Surrogate-model predictions

## 4H-SiC, beryllium on the carbon site paired with an oxygen atom occupying a carbon site
ML-estimated HSE06 results
binding energy of the -1 complex: 1.52 eV